At the ML-r2SCAN+rVV10 with HSE06 band edges level, Fm$\bar{3}$m sodium fluoride (100) with a Fm$\bar{3}$m calcium fluoride (110) overlayer shows a valence offset (film less substrate) of -0.15 eV.